Task: estimate the ML-DFT (r2SCAN) result for Ag3RbS2 [No. 12].
Answer: elastic modulus c66 13.9 GPa

Task: estimate the ML-r2SCAN+rVV10 with HSE06 band edges result for antisite La on the Te sublattice (La_Te) in CuLaTe2 [No. 14] (at the chemical potential limit most favorable to the defect) (remark: further charges may be stable).
Answer: formation energy at the VBM for charge state 0 4.15 eV

Q: What does ML-DFT (r2SCAN) give for BNi6O8 [No. 8]?
A: The magnetic energy difference ΔE = E_other − E_FM (lowest-energy other order) is -63 meV per magnetic atom.

Task: estimate the ML-DFT (r2SCAN) result for AgLaO4Ti(001) [No. 129].
Answer: estimated surface electronic gap 1.85 eV

Q: What does ML-DFT (r2SCAN) give for the (1-10) surface of Sr2Li3UFeN5 [P-1]?
A: The estimated surface electronic gap is 0.33 eV.

Q: What does ML-DFT (r2SCAN) give for Nb2GeC [R-3m]?
A: The absorptive part of the interband relative permittivity at 1.25 eV is 32.8.

Task: estimate the ML-DFT (r2SCAN) result for Fe4Cu3NiPt4 [P4/m].
Answer: μ_0M_s 1.121 T

Q: What does ML-r2SCAN+rVV10 give for Cu3Au (111) on top of HfN (110) (remark: this method failed a lab check)?
A: The equilibrium contact angle is 28 degrees.